| Formula | Symmetry | Case | Method | Result |
|---|---|---|---|---|
| (011)-oriented triclinic NiAs₄PdS₁₃ surface | P1̄ | from the bulk band edges | ML-r2SCAN+rVV10 | E_vac − E_VBM 5.94 eV |
| LaPaO4 | Fd-3m | (100) surface | ML-r²SCAN | surface energy per unit area 1.12 J m-2 |